Approximate values: calculated results with some random noise added.

Note that the approximate DFT (r2SCAN) lowest total energy found for defects 4.02 Å apart minus that of the nearest pair in the -1 charge state for N on O's site next to Ti on Hf's site in monoclinic HfO2 (P21/c) is about 0.29 eV.
Evaluating the lowest total energy found for defects 5.45 Å apart minus that of the nearest pair in the +1 charge state for In on Si's site next to Se on Si's site in diamond cubic Si (Fd-3m) with approximate DFT (r2SCAN) gives 1.2 eV.
In the approximate DFT (r2SCAN) description of gallium at a substitutional site neighboring antimony at a substitutional site in silicon, the lowest total energy found for defects 4.52 Å apart minus that of the nearest pair in the 0 charge state is about 0.1 eV.
Q: What is the approximate DFT (r2SCAN) lowest total energy found for defects 4.57 Å apart minus that of the nearest pair in the +3 charge state for F on O's site next to Sn on Zn's site in wurtzite ZnO (P63mc)? A: about -0.59 eV.
The approximate DFT (r2SCAN) lowest total energy found for defects 3.23 Å apart minus that of the nearest pair in the +2 charge state for a fluorine dopant on a nitrogen site neighboring an indium dopant on a gallium site in gallium(III) nitride is about 0.0 eV.
At the approximate DFT (r2SCAN) level, the lowest total energy found for defects 4.42 Å apart minus that of the nearest pair in the -3 charge state for a nitrogen dopant on an oxygen site neighboring a strontium dopant on a hafnium site in hafnia (Pca2_1, No. 29) is about -0.6 eV.
